Neural-network predictions for real and hypothetical materials:

| Compound | Space group | System | Theory | Remark | Result |
|---|---|---|---|---|---|
| Al2P2Se5S2 | Pmmn | - | ML-HSE06 | - | predicted energy gap 2.27 eV |
| hexagonal ZnO(0001)B with a trigonal PtSe2(0001) overlayer, fit 2 | - | - | ML-r2SCAN+rVV10 | this method failed a lab check | W_sep 0.71 J/m² |
| glassy TiSiON (19.2 at.% Ti, 17 at.% Si, 46.6 at.% O and 17.2 at.% N) | - | - | ML-r2SCAN | a learned potential made the glass | formation energy per atom -2.38 eV/atom |
| Hf3Zr2Hg4C4 (hafnium zirconium mercury carbide) | R-3m, rhombohedral | (01-12) slab | ML-r2SCAN | - | surface energy γ 1.44 J/m² |
| Ba2SrIn2P4 (barium strontium indium phosphide) | C2/m, monoclinic | at 300 K | ML-r2SCAN+rVV10 | - | lattice thermal conductivity κ_l in the absence of isotopic disorder 2.33 W m⁻¹ K⁻¹ |
| Ti3TaN4 (titanium tantalum nitride) | Cmmm, orthorhombic | (110) slab | ML-r2SCAN | - | surface energy γ 2.71 J/m² |
| cubic ZnSe(110)/orthorhombic Na3AgO2(011) heterojunction | - | - | ML-r2SCAN+rVV10 with HSE06 band edges | - | E_v(ZnSe) - E_v(Na3AgO2) -0.73 eV |
| In in the Mo matrix (T = 600 K) | - | - | ML-r2SCAN | - | intergranular segregation free energy -0.93 eV |
| amorphous Al84Si13Fe3 oxide | - | - | ML-r2SCAN+rVV10 | a learned potential made the glass | modulus of elasticity in tension 146 GPa |
| Ru4Ga3Sn | Im-3m | (110) surface | an ML model of the study of adsorption in HSE06 (starting from r2SCAN's structures) | - | HSE06-calculated sulfur adsorption energy ΔE_S -1.82 eV |
| MgB4O7 | Cmcm, orthorhombic | - | ML-r2SCAN+U | without LO-TO splitting | highest optical phonon frequency at Γ 1231 cm⁻¹ |
| Bi2SrMnO6 (bismuth strontium manganese oxide) | C2/c, monoclinic | - | ML-r2SCAN+U | without LO-TO splitting | highest optical phonon frequency at Γ 672 cm⁻¹ |